Estimates for ideal, clean interfaces

Sr(0001) (P6$_3$/mmc) covered by Ir$_3$Ge$_7$(110) (Im$\bar{3}$m) by ML-estimated r2SCAN+rVV10 -> work of separation 2.26 J/m²
PdCu$_3$(110) (Pm$\bar{3}$m) covered by Ni$_3$B(010) (Pnma) by ML-estimated r2SCAN+rVV10 -> work of separation 4.1 J/m²
Cmcm CrB(111) on Fm-3m CaS(100) by ML-estimated r2SCAN+rVV10 (remark: this method failed a lab check: work of separation) -> work of separation 0.98 J/m²
Bi$_2$O$_2$Te(103) (I4/mmm) covered by PtSn(10$\bar{1}$1) (P6$_3$/mmc) by ML-estimated r2SCAN+rVV10 (remark: this method failed a lab check: work of separation) -> work of separation 1.34 J/m²
P63/mmc Ti3SiC2(0001) on F-43m InP(111)B by ML-estimated r2SCAN+rVV10 (remark: this method failed a lab check: work of separation) -> work of separation 3.72 J/m²
LaAlO$_3$(110) (Pm$\bar{3}$m) covered by Cu$_2$ZnGeSe$_4$(001) (I$\bar{4}$2m) by ML-estimated r2SCAN+rVV10 -> work of separation 0.72 J/m²
Cmcm NbB(001) on Fm-3m Mg2Si(110) by ML-estimated r2SCAN+rVV10 (remark: this method failed a lab check: work of separation) -> work of separation 2.82 J/m²
F-43m CdTe(110) on Pnma PbCl2(100) by ML-estimated r2SCAN+rVV10 -> work of separation 0.25 J/m²
Fm-3m Au(111) on C2/c SnNb2O6(100) by ML-estimated r2SCAN+rVV10 (remark: this method failed a lab check: work of separation) -> work of separation 0.64 J/m²
Hf(0001) on TiSi(210) (FeB structure) by ML-estimated r2SCAN+rVV10 (remark: this method has passed no lab check, and failed one on pairs that react) -> work of separation 3.5 J/m²
ScRh$_3$(100) (Pm$\bar{3}$m) covered by Nb$_4$AlC$_3$(0001) (P6$_3$/mmc) by ML-estimated r2SCAN+rVV10 -> work of separation 5.76 J/m²
SrO(100) (Fm$\bar{3}$m) covered by KCl(110) (Fm$\bar{3}$m) by ML-estimated r2SCAN+rVV10 -> work of separation 0.4 J/m²
Mo$_2$C(101) (Pbcn) covered by Rh(111) (Fm$\bar{3}$m) by ML-estimated r2SCAN+rVV10 -> work of separation 4.62 J/m²
La(001) on IrSi(011) (MnP structure) by ML-estimated r2SCAN+rVV10 (remark: this method has passed no lab check, and failed one on pairs that react) -> work of separation 3.36 J/m²
NbAu$_2$(10$\bar{1}$0) (P6/mmm) covered by Ru$_5$Si$_3$(110) (Pbam) by ML-estimated r2SCAN+rVV10 -> work of separation 4.97 J/m²
P42/mnm CoGa3(100) on P6/mmm YSi2(10-10) by ML-estimated r2SCAN+rVV10 -> work of separation 2.4 J/m²
Ti(10$\bar{1}$0) (P6$_3$/mmc) covered by Ti$_2$N(110) (P4$_2$/mnm) by ML-estimated r2SCAN+rVV10 -> work of separation 4.56 J/m²
P4/mmm CuAu(001) on P-3m1 Ti2O(0001) by ML-estimated r2SCAN+rVV10 -> work of separation 4.03 J/m²
Pnma Co2Si(001) on P4/mmm PdHg(101) by ML-estimated r2SCAN+rVV10 -> work of separation 2.78 J/m²
BaTiO$_3$(100) (P4mm) covered by Pt$_2$Si$_3$(10$\bar{1}$0) (P6$_3$/mmc) by ML-estimated r2SCAN+rVV10 (remark: this method failed a lab check: work of separation) -> work of separation 1.4 J/m²
SrS(100) (Fm$\bar{3}$m) covered by Co$_2$Al$_9$(001) (P2$_1$/c) by ML-estimated r2SCAN+rVV10 (remark: this method failed a lab check: work of separation) -> work of separation 0.98 J/m²
NiS(11$\bar{2}$0) (R3m) covered by W(110) (Im$\bar{3}$m) by ML-estimated r2SCAN+rVV10 -> work of separation 3.57 J/m²
Cmcm YSi(111) on Pm-3m ScAl3(110) by ML-estimated r2SCAN+rVV10 -> work of separation 1.93 J/m²
Hf(0001) on Sn-ended Zr2SnC(0001) (211 MAX structure) by ML-estimated r2SCAN+rVV10 (remark: this method has passed no lab check, and failed one on pairs that react) -> work of separation 3.54 J/m²
Th$_2$N$_2$Te(103) (I4/mmm) covered by Sr$_2$NBr(10$\bar{1}$4) (R$\bar{3}$m) by ML-estimated r2SCAN+rVV10 -> work of separation 1.09 J/m²
I4/mmm TiH2(112) on I4/mmm Ca4P2O(001) by ML-estimated r2SCAN+rVV10 (remark: this method failed a lab check: work of separation) -> work of separation 1.64 J/m²
RuO$_2$(110) (P4$_2$/mnm) covered by PtSb(10$\bar{1}$1) (P6$_3$/mmc) by ML-estimated r2SCAN+rVV10 -> work of separation 1.55 J/m²
YNiBi(100) (F$\bar{4}$3m) covered by TiW(100) (Fd$\bar{3}$m) [bcc (100)] by ML-estimated r2SCAN+rVV10 (remark: this method failed a lab check: work of separation) -> work of separation 2.84 J/m²
Ta$_2$C(01$\bar{1}$1) (P$\bar{3}$m1) covered by Ti(10$\bar{1}$0) (P6$_3$/mmc) by ML-estimated r2SCAN+rVV10 -> work of separation 4.48 J/m²
P4/mmm FePt(001) on I4/mmm Pt2Si(101) by ML-estimated r2SCAN+rVV10 -> work of separation 3.48 J/m²
Rb$_2$PtS$_2$(011) (Immm) covered by LaSeF(0001) (P6$_3$/mmc) by ML-estimated r2SCAN+rVV10 -> work of separation 0.55 J/m²
GaF$_3$(01$\bar{1}$2) (R$\bar{3}$c) covered by RbAlF$_4$(001) (P4/mbm) by ML-estimated r2SCAN+rVV10 -> work of separation 0.22 J/m²